These calculated values have been blurred a little, so none is exact

Task: estimate the approximate HSE06 hybrid DFT result for the Sr_Hf–V_O center in o-HfO2 (Pca21).
Answer: binding energy (positive if they attract) (Sr_Hf(-2) + v_O(0) → Sr_Hf–v_O(-2)) 0.32 eV

Q: What does approximate HSE06 hybrid DFT give for Be on Si's site next to Cl on C's site in 4H-SiC (P63mc)?
A: The transition level above valence band (0/-1) is 3.28 eV.